Cu3Au(111) on Ca-ended CaSnO3(010) (orthorhombic perovskite structure); ML-r²SCAN+rVV10 with HSE06 band edges; Ec − EF at the interface 0.9 eV